Machine-learning estimates, not calculations

At the surrogate HSE06 level, the Ni_{Hf}–In_{Hf} complex in orthorhombic Hf1 O2 [#29] shows a pairing energy (In_{Hf}^{×} + Ni_{Hf}^{•} -> (In_{Hf}–Ni_{Hf})^{•}, positive if bound) of 0.58 eV.
At the estimated HSE06 level, the Mn_{i}–Hf_{Ti} complex in anatase TiO2 shows a pairing energy (Hf_{Ti}^{×} + Mn_{i}^{••••} -> (Hf_{Ti}–Mn_{i})^{••••}, positive if bound) of 0 eV.
At the ML-HSE06 level, the H_{i}–I_{O} complex in monoclinic Hf1 O4 Zr1 [#7] (ordered alloy phase) shows a pairing energy (I_{O}^{•} + H_{i}′ -> (I_{O}–H_{i})^{×}, positive if bound) of 0.7 eV.
According to ML-estimated HSE06, the V_{O}–Mn_{Zn} complex in wurtzite ZnO has a pairing energy (Mn_{Zn}^{×} + V_{O}^{••} -> (Mn_{Zn}–V_{O})^{••}, positive if bound) of 0.29 eV.
According to ML-predicted HSE06, the Nb_{Ga}–In_{Ga} complex in beta-Ga2O3 has a pairing energy (In_{Ga}^{×} + Nb_{Ga}^{••} -> (In_{Ga}–Nb_{Ga})^{••}, positive if bound) of 0.05 eV.
At the ML-estimated HSE06 level, the Li_{i}–B_{Si} complex in c-Si shows a pairing energy (Fermi level at the valence band maximum, positive if bound) of 0.34 eV.
At the surrogate HSE06 level, Lu on Si's site next to interstitial H in α-quartz SiO2 [P3221] shows a pairing energy (Lu_{Si}^{•} + H_{i}^{•} -> (Lu_{Si}–H_{i})^{••}, positive if bound) of 0.56 eV.
At the ML-estimated HSE06 level, the Zr_{Ga}–Li_{Ga} complex in hexagonal GaN shows a pairing energy (Li_{Ga}′ + Zr_{Ga}^{•} -> (Li_{Ga}–Zr_{Ga})^{×}, positive if bound) of 0.74 eV.
At the ML-HSE06 level, Zn on Y's site next to interstitial Mn in cubic Y2O3 [Ia-3] shows a pairing energy (Zn_{Y}′ + Mn_{i}′ -> (Zn_{Y}–Mn_{i})′′, positive if bound) of 0.79 eV.
According to estimated HSE06, N on O's site next to S on O's site in hexagonal La2O3 [P-3m1] has a pairing energy (N_{O}′ + S_{O}^{••} -> (N_{O}–S_{O})^{•}, positive if bound) of 1.44 eV.
At the surrogate HSE06 level, the O_{i}–H_{i} complex in 2H-AlN shows a pairing energy (H_{i}′ + O_{i}′′ -> (H_{i}–O_{i})′′′, positive if bound) of -0.67 eV.
According to estimated HSE06, the S_{P}–Ca_{Ga} complex in zinc blende GaP [#216] has a pairing energy (Fermi level at the valence band maximum, positive if bound) of 0.77 eV.
At the ML-HSE06 level, S on P's site next to interstitial C in zinc-blende InP [F-43m] shows a pairing energy (Fermi level in the middle of the gap, positive if bound) of 0.27 eV.
According to estimated HSE06, the H_{i}–Y_{Ga} complex in zinc blende GaAs has a pairing energy (neutral defects, positive if bound) of 0.3 eV.
At the ML-HSE06 level, P on O's site next to Y on Zr's site in monoclinic ZrO2 [P21/c] shows a pairing energy (P_{O}^{•} + Y_{Zr}′ -> (P_{O}–Y_{Zr})^{×}, positive if bound) of 0.4 eV.
At the surrogate HSE06 level, the Ni_{i}–In_{Si} complex in zinc blende SiGe [#216] (ordered alloy phase) shows a pairing energy (Fermi level at the conduction band minimum, positive if bound) of 0.13 eV.
At the surrogate HSE06 level, the Sc_{C}–Cd_{C} complex in 4H-SiC shows a pairing energy (Cd_{C}′ + Sc_{C}^{×} -> (Cd_{C}–Sc_{C})′, positive if bound) of 1.3 eV.
According to ML-HSE06, the Mn_{i}–Ta_{Ga} complex in zinc blende GaSb [#216] has a pairing energy (Ta_{Ga}^{×} + Mn_{i}^{•} -> (Ta_{Ga}–Mn_{i})^{•}, positive if bound) of 0.35 eV.
According to surrogate HSE06, the Ni_{i}–Sc_{Mg} complex in cubic Mg1 O1 [#225] has a pairing energy (Sc_{Mg}^{×} + Ni_{i}^{×} -> (Sc_{Mg}–Ni_{i})^{×}, positive if bound) of 0.47 eV.
According to surrogate HSE06, the Be_{i}–P_{N} complex in cubic B1 N1 [#216] has a pairing energy (P_{N}^{×} + Be_{i}^{•} -> (P_{N}–Be_{i})^{•}, positive if bound) of 0.27 eV.
At the surrogate HSE06 level, the O_{i}–Cr_{i} complex in beta-Si3N4 [#176] shows a pairing energy (Fermi level at the valence band maximum, positive if bound) of 1 eV.
At the surrogate HSE06 level, the Sr_{Ge}–As_{Ge} complex in rutile GeO2 [#136] shows a pairing energy (As_{Ge}^{•} + Sr_{Ge}^{•} -> (As_{Ge}–Sr_{Ge})^{••}, positive if bound) of 0.25 eV.
According to ML-HSE06, C on F's site next to Ta on Ca's site in CaF2 [Fm-3m] has a pairing energy (C_{F}′′ + Ta_{Ca}′ -> (C_{F}–Ta_{Ca})′′′, positive if bound) of 1.01 eV.
According to ML-estimated HSE06, In on Mo's site next to Nb on Mo's site in 2H-MoS2 [P63/mmc] has a pairing energy (In_{Mo}′ + Nb_{Mo}′ -> (In_{Mo}–Nb_{Mo})′′, positive if bound) of -0.49 eV.
According to surrogate HSE06, the N_{i}–Be_{C} complex in cubic diamond (C) has a pairing energy (neutral defects, positive if bound) of 4.82 eV.
According to surrogate HSE06, Be on Al's site next to Ti on Al's site in rhombohedral LaAlO3 [R-3c] has a pairing energy (Be_{Al}^{•} + Ti_{Al}^{•} -> (Be_{Al}–Ti_{Al})^{••}, positive if bound) of 0.1 eV.
At the ML-HSE06 level, the Pt_{Ge}–Mn_{Ge} complex in diamond-cubic Ge shows a pairing energy (Mn_{Ge}^{×} + Pt_{Ge}′ -> (Mn_{Ge}–Pt_{Ge})′, positive if bound) of 0.95 eV.
According to surrogate HSE06, the O_{i}–Fe_{In} complex in c-In2O3 has a pairing energy (Fermi level in the middle of the gap, positive if bound) of 0.39 eV.
At the ML-predicted HSE06 level, the Ta_{W}–F_{Se} complex in 2H-WSe2 shows a pairing energy (neutral defects, positive if bound) of 1.78 eV.
At the ML-HSE06 level, the Si_{W}–Na_{W} complex in 2H-WS2 [#194] shows a pairing energy (neutral defects, positive if bound) of 1.25 eV.
At the ML-estimated HSE06 level, the Mn_{Si}–C_{Si} complex in sinoite (Si2N2O) shows a pairing energy (C_{Si}^{×} + Mn_{Si}′ -> (C_{Si}–Mn_{Si})′, positive if bound) of 0.69 eV.
According to surrogate HSE06, F on O's site next to interstitial Cl in wurtzite BeO [P63mc] has a pairing energy (F_{O}′ + Cl_{i}′ -> (F_{O}–Cl_{i})′′, positive if bound) of 2.14 eV.